Estimates, from a fitted model

# ML-estimated refractive index; ML-estimated compression modulus [GPa]; ML-estimated band gap [eV]; ML-estimated melting point [K]
Li2HgO2 (I4/mmm) 1.98 53 3.30 1095
EuPb6ClO7 2.38 38.9 2.19 1198
NaIrCl4 1.89 20.6 2.22 675
MgHfS3 2.63 73 2.75 1643
Na2GeH12S3O18 1.50 28.0 6.48 581
AsH3OF6 1.34 13.7 6.69 306
Rb2LiNd3Hf2O10 1.94 95 5.06 2016
Nb0.14Ta0.86BO4 2.19 276 4.68 1814
SrP2H8Si4O10 1.63 29.5 5.69 765
NBr4CoF3 1.89 11.0 2.73 341
Cs2NaYbO3 1.82 43.9 3.46 1287
Rb6Be8O11 1.59 53 5.36 1436
KNdV4O12 1.98 64 2.63 1276
ZnHF 1.64 36.5 5.20 540
Na2NiS2O8 1.57 52 4.39 1097
Sb5ClO7 2.16 30.0 3.10 936